Estimates, from a fitted model

For each compound: ML-estimated lattice constant a [ångströms]; ML-estimated highest phonon frequency [cm-1]; ML-estimated energy of formation [eV/atom]
GaPd3 intermetallic (P4/mmm) | 3.857 223 -0.51
SrSnP2 (strontium tin phosphide) (I-42d) | 7.07 347 -0.66
GdFe1.8Cu3.2 intermetallic (P6/mmm) | 5.039 282 -0.09
Mg2TiIr5C2 (magnesium titanium iridium carbide) (P4/mbm) | 7.97 639 -0.47
YZnPb intermetallic (P63/mmc) | 4.489 192 -0.51
Ca2.81Er1.19Sb3 (calcium erbium antimonide) (I-43d) | 8.81 207 -1.2
DyFe0.3Al2.7 intermetallic (P63/mmc) | 7.30 345 -0.46
YbRu16O44 (ytterbium ruthenium oxide) (R-3) | 8.55 816 -1.1
ZnSc2S2.98Se1.02 (Fd-3m) | 10.56 364 -1.8
filled skutterudite SrFe4P12 | 7.87 496 -0.53
Ba4ZrP4 (barium zirconium phosphide) (P-43n) | 10.03 333 -1.3
K2CoO2F (Fm-3m) | 5.182 660 -1.9
CuGa3Al2S8 (copper gallium aluminum sulfide) (R3m) | 5.625 486 -1.0
MgHo2Pd2 intermetallic (P4/mbm) | 7.57 213 -0.80
Ce2Ga9CoSi2 (cerium gallium cobalt silicide) (P4/nmm) | 4.751 338 -0.46
Eu2.8Dy1.2Bi3 intermetallic (I-43d) | 9.07 137 -1.1
LaCo3Au2 intermetallic (P6/mmm) | 4.841 250 -0.22
Nb3Na2ReO6 (P-62m) | 6.56 695 -2.3
Ba4Al3Si20 (barium aluminum silicide) (Pm-3n) | 9.54 455 -0.25
Tm4IrMg (F-43m) | 13.37 226 -0.48
Gd2Ir5F21 (P41212) | 7.17 624 -2.3
Ba3NiO5 (barium nickel oxide) (I4/mcm) | 8.06 651 -2.3
PdBr (palladium bromide) (Fm-3m) | 5.720 205 -0.37
MnCr2Ru intermetallic (P63/mmc) | 4.421 284 -0.03